# Approximate values from a learned model for materials that may not exist (not calculations)

- ordered Cs0.5Rb0.5TlF2 (No. 10): ML-DFT (r2SCAN) predicted bandgap 3.7 eV
- KMo4S8 (No. 2): ML-DFT (r2SCAN) predicted bandgap 0.0 eV